ML-r2SCAN meta-GGA predicts that the (001) facet of La$_4$AlS$_2$ [No. 63] has a γ$_{surf}$ of 0.9 J/m2.